# Machine-learning estimates for possibly hypothetical materials

rhombohedral Ac$_6$MoO$_{12}$ (space group R$\bar{3}$), (21$\bar{3}$1) slab
functional: ML-r2SCAN
ionization potential (IP): 5.05 eV

LiNbO3 (space group R-3c), (01-18) surface
functional: ML-r2SCAN
ionization potential (IP): 7.18 eV

hexagonal LiHf$_3$Ag$_3$F$_{16}$ (space group P$\bar{6}$), (10$\bar{1}$0) slab
functional: ML-r2SCAN
ionization potential (IP): 6.74 eV

orthorhombic YAgBr$_4$ (space group Cmmm), (100) slab
functional: ML-r2SCAN
ionization potential (IP): 6.49 eV

monoclinic Sc$_2$ZrTaN$_5$ (space group Cm), (201) slab
functional: ML-r2SCAN
ionization potential (IP): 4.76 eV

tetragonal Cs$_3$GeF$_7$ (space group P4/mbm), (100) slab
functional: ML-r2SCAN
ionization potential (IP): 6.07 eV

spinel magnesium indium selenide, (100) slab
functional: ML-r2SCAN+rVV10
ionization potential (IP): 5.98 eV

cubic CrO$_3$ (chromium trioxide) (space group Fd$\bar{3}$m), (100) slab
functional: ML-r2SCAN+U
ionization potential (IP): 8.64 eV

monoclinic NiSnAsN (space group Cc), (010) slab
functional: ML-r2SCAN+rVV10
ionization potential (IP): 5.09 eV

ZnMnO2 (space group Cm), (11-1) surface
functional: ML-r2SCAN+U
ionization potential (IP): 4.90 eV

Ag2PdO3 (space group R32), (11-26) surface
functional: ML-r2SCAN
ionization potential (IP): 5.44 eV

rhombohedral Fe$_2$GaVO$_6$ (space group R3), (11$\bar{2}$0) slab
functional: ML-r2SCAN+U+rVV10
ionization potential (IP): 5.61 eV

trigonal La$_6$TlGaSn$_3$Mo$_3$O$_{21}$ (space group P3m1), (0001) slab
functional: ML-r2SCAN
ionization potential (IP): 4.30 eV

monoclinic C$_{10}$H$_{16}$B$_2$N$_2$O$_2$ (space group C2/c), (310) slab
functional: ML-r2SCAN
ionization potential (IP): 5.75 eV

monoclinic HgFeF$_5$ (space group P2$_1$/c), (010) slab
functional: ML-r2SCAN+U
ionization potential (IP): 8.61 eV

triclinic Cs$_2$InSiSn$_4$ (space group P$\bar{1}$), (100) slab
functional: ML-r2SCAN+rVV10
ionization potential (IP): 2.74 eV